Estimated by a model fitted to DFT

ZrSiO4 [I41/amd], Be_Zr-P_Si complex by estimated HSE06 → binding energy with pair and constituents neutral 5.54 eV
monoclinic HfO2 [P21/c], substitutional Ca on the Hf site and substitutional P on the Hf site side by side by ML-predicted HSE06 (remark: shallow levels aren't counted) → +1/-1 level relative to the VBM 1.23 eV
wurtzite AlN, interstitial Mn atoms in the +1 charge state by estimated r2SCAN → energy barrier for diffusion (excluding formation) 2.18 eV
InGaAs2 [P-4m2], F on the As site paired with a As vacancy in charge state +1, ordered zinc-blende by ML-predicted HSE06 → energy barrier for diffusion (excluding formation) 2.41 eV
α-Al2O3 [R-3c], Ca_Al substitution beside arsenic on the oxygen site by ML-estimated HSE06 → binding energy for all-neutral constituents 2.68 eV
orthorhombic Si2N2O, complex of S at an O site and interstitial Co by ML-HSE06 → fixed-charge binding energy (q = 0) 0.56 eV
monoclinic Ga2O3, Fe_Ga-Cu_i pair by ML-predicted HSE06 → fixed-charge binding energy (q = +2) 0.2 eV
zinc-blende GaAs [F-43m], interstitial C next to interstitial Fe by ML-predicted HSE06 (remark: shallow levels aren't counted) → 0/-1 level, VBM-referenced 1.18 eV
diamond, Ge_C substitutional defect paired with Te substituting for C at nearest-neighbour distance by estimated HSE06 → energy released by the reaction Ge_C(0) + Te_C(+2) → Ge_C–Te_C(+2) -1.61 eV
zinc-blende ZnTe, O_Te-P_Te pair by estimated HSE06 → binding energy for all-neutral constituents 0.09 eV
monoclinic ZrO2, V_O-K_i complex by surrogate HSE06 → fixed-charge binding energy (q = 0) 0.95 eV
wurtzite GaN, Re at a site normally held by Ga with substitutional C on the Ga site as its nearest neighbour by surrogate HSE06 → binding energy of the +4 complex -0.33 eV